Estimated by a model fitted to DFT

film of ReO3-type scandium fluoride (110) on cubic lead titanate (100) by ML-r2SCAN+rVV10 => work of separation 1.16 J/m²
film of B2 TmTl(110) on cubic lead telluride (110) by ML-r2SCAN+rVV10 (remark: this method failed a lab check: work of separation) => work of separation 1.24 J/m²
P-6m2 WC(10-10) on Fm-3m HoAs(100) by ML-r2SCAN+rVV10 => work of separation 2.13 J/m²
film of cubic hafnium carbide (100) on ε-Ni3N(0001) by ML-r2SCAN+rVV10 => work of separation 3.47 J/m²
film of cubic scandium arsenide (100) on orthorhombic YCuS2(100) by ML-r2SCAN+rVV10 (remark: this method failed a lab check: work of separation) => work of separation 0.82 J/m²
film of tetragonal zirconium trialuminide (101) on hexagonal Zr5Al3C(10-11) by ML-r2SCAN+rVV10 => work of separation 3.18 J/m²
Pm-3m YMg(110) on Cmcm ScSi(010) by ML-r2SCAN+rVV10 => work of separation 1.79 J/m²
film of body-centered cubic niobium(111) on NaCl-type PaAs(100) by ML-r2SCAN+rVV10 => work of separation 2.91 J/m²
film of orthorhombic inverse perovskite Sr3SiO(100) on α-GaF3(10-14) by ML-r2SCAN+rVV10 => work of separation 1.75 J/m²
film of orthorhombic perovskite SrNbO3(100) on cubic strontium titanate (110) by ML-r2SCAN+rVV10 (remark: this method failed a lab check: work of separation) => work of separation 3.11 J/m²
film of body-centered cubic vanadium(100) on rhombohedral barium titanate (11-20) by ML-r2SCAN+rVV10 (remark: this method failed a lab check: work of separation) => work of separation 2.19 J/m²
film of cubic YPd3(111) on 3C-Ag(110) by ML-r2SCAN+rVV10 => work of separation 2.35 J/m²
P41212 Ti5Si4(001) on P-6m2 NbN(10-12) by ML-r2SCAN+rVV10 => work of separation 4.06 J/m²
film of t-HfO2(100) on trigonal barium antimonate (10-12) by ML-r2SCAN+rVV10 => work of separation 2.06 J/m²
film of α-Ti2Se(100) on scheelite-type calcium tungstate (112) by ML-r2SCAN+rVV10 (remark: this method failed a lab check: work of separation) => work of separation 1.63 J/m²
film of oP10-CrB4(001) on rhombohedral bismuth(0001) by ML-r2SCAN+rVV10 => work of separation 1.3 J/m²